Q: What does ML-r2SCAN+rVV10 give for a film of Ta(110) on orthorhombic perovskite-type CaSnO$_3$(001) (remark: this method failed a lab check)?
A: The separation work is 3.9 J/m².

Task: estimate the ML-r2SCAN+rVV10 result for CuAu(101) on MoSi2(001) (molybdenum disilicide structure) (remark: this method failed a lab check).
Answer: separation work 2.8 J/m²